Estimates from a network trained on simulations (not first-principles results):

ML-r2SCAN with hybrid band edges predicts that amorphous Ga0.9Al0.1O1.09N0.27 on monolayer MoS2 (remark: a learned potential made the glass; this method failed a lab check) has a ΔE_c (Ga0.9Al0.1O1.09N0.27 relative to MoS2) of 0.31 eV. ML-r2SCAN with hybrid band edges predicts that the monolayer molybdenum disulfide/a-Y0.9Sc0.1O1.5 interface (remark: a learned potential made the glass; this method failed a lab check) has a ΔE_c (Y0.9Sc0.1O1.5 relative to MoS2) of 3.44 eV. ML-r2SCAN with hybrid band edges gives the Ge7Sn/a-V0.6Zr0.4O2.3 interface (remark: a learned potential made the glass; this method failed a lab check) a ΔE_c (V0.6Zr0.4O2.3 relative to Ge7Sn) of 1.50 eV. ML-r2SCAN with hybrid band edges predicts that amorphous Ga0.6Ti0.4O1.7 on Si (remark: a learned potential made the glass; this method failed a lab check) has a ΔE_c (Ga0.6Ti0.4O1.7 relative to Si) of 0.37 eV. ML-r2SCAN with hybrid band edges predicts that amorphous Nd2O3 on monolayer WS2 (remark: a learned potential made the glass; this method failed a lab check; 4f levels left out) has a ΔE_c (Nd2O3 relative to WS2) of 3.10 eV. ML-r2SCAN with hybrid band edges predicts that the silicon/a-Hf0.7Ge0.3O1.45N0.36 interface (remark: a learned potential made the glass; this method failed a lab check) has a ΔE_c (Hf0.7Ge0.3O1.45N0.36 relative to Si) of 1.10 eV. ML-r2SCAN with hybrid band edges predicts that the monolayer molybdenum ditelluride/a-SmTaO4 interface (remark: a learned potential made the glass; this method failed a lab check; 4f levels left out) has a ΔE_c (SmTaO4 relative to MoTe2) of 1.76 eV. ML-r2SCAN with hybrid band edges predicts that the silicon/a-Ho0.6Sc0.4O1.5 interface (remark: a learned potential made the glass; this method failed a lab check; 4f levels left out) has a ΔE_c (Ho0.6Sc0.4O1.5 relative to Si) of 1.66 eV. ML-r2SCAN with hybrid band edges gives the silicon/a-Al2Hf2O7 interface (remark: a learned potential made the glass; this method failed a lab check) a ΔE_c (Al2Hf2O7 relative to Si) of 1.59 eV. ML-r2SCAN with hybrid band edges predicts that the AlGaAs2/a-La0.7Ti0.3O1.41N0.16 interface (remark: a learned potential made the glass; this method failed a lab check) has a ΔE_c (La0.7Ti0.3O1.41N0.16 relative to AlGaAs2) of 1.13 eV. ML-r2SCAN with hybrid band edges gives the monolayer tungsten diselenide/a-B0.6Si0.4O1.7 interface (remark: a learned potential made the glass; this method failed a lab check) a ΔE_c (B0.6Si0.4O1.7 relative to WSe2) of 2.77 eV. ML-r2SCAN with hybrid band edges predicts that the 4H-SiC/a-Zr0.7V0.3O2.15 interface (remark: a learned potential made the glass; this method failed a lab check) has a ΔE_c (Zr0.7V0.3O2.15 relative to 4H-SiC) of -0.17 eV. ML-r2SCAN with hybrid band edges gives the gallium nitride/a-Y0.5Si0.5N1.17 interface (remark: a learned potential made the glass; this method failed a lab check) a ΔE_c (Y0.5Si0.5N1.17 relative to GaN) of 1.02 eV. ML-r2SCAN with hybrid band edges gives the monolayer tungsten diselenide/a-AlNdO3 interface (remark: a learned potential made the glass; this method failed a lab check; 4f levels left out) a ΔE_c (AlNdO3 relative to WSe2) of 2.48 eV. ML-r2SCAN with hybrid band edges predicts that the germanium/a-Lu0.5Hf0.5O1.5N0.17 interface (remark: a learned potential made the glass; this method failed a lab check) has a ΔE_c (Lu0.5Hf0.5O1.5N0.17 relative to Ge) of 2.58 eV. ML-r2SCAN with hybrid band edges predicts that the gallium nitride/a-Be0.9Er0.1O1.05 interface (remark: a learned potential made the glass; this method failed a lab check; 4f levels left out) has a ΔE_c (Be0.9Er0.1O1.05 relative to GaN) of 2.75 eV.